Estimated by a model fitted to DFT

Calculations on substitutional Na on the Al site in the first coordination shell of Lu substituting for Al in wurtzite AlN (space group P63mc) with estimated HSE06 yield a charge-conserving binding energy for Lu_Al(0) + Na_Al(-1) → Lu_Al–Na_Al(-1) of 0.12 eV.
With ML-estimated HSE06, we obtain for the C_La-O_La complex in hexagonal La2O3 a binding energy (positive if they attract) (between neutral defects) of 3.44 eV.
With ML-HSE06, we obtain for the Ag_Si-Fe_i pair in diamond cubic Si (space group Fd-3m) (remark: shallow levels aren't counted) a +1/0 charge-state transition energy above the VBM of 0.53 eV.
With ML-estimated HSE06, we obtain for interstitial Cl next to interstitial Cr in hexagonal BN a binding energy in the neutral charge state of 2.85 eV.
With ML-estimated HSE06, we obtain for a nearest-neighbor pair of the Al vacancy and Na substituting for Al in θ-Al2O3 (remark: shallow levels aren't counted) a -1/-2 ionization level above the VBM of 2.09 eV.
Calculations on an extra Li atom between lattice sites immediately neighbouring an extra H atom between lattice sites in diamond-cubic Ge (space group Fd-3m) with estimated HSE06 yield a complex binding energy, H_i(-1) + Li_i(+1) → H_i–Li_i(0) of 0.92 eV.
Calculations on selenium in place of one oxygen atom next to tungsten substituting for cerium in ceria (CeO2) (space group Fm-3m) with surrogate HSE06 (remark: shallow levels aren't counted) yield a ε(+4/+2) above the valence band maximum of 1.11 eV.
Calculations on the nearest-neighbour pair of Sc substituting for Ti and the F-on-O substitution in rutile TiO2 with ML-predicted HSE06 yield a binding energy of the neutral pair of 2.9 eV.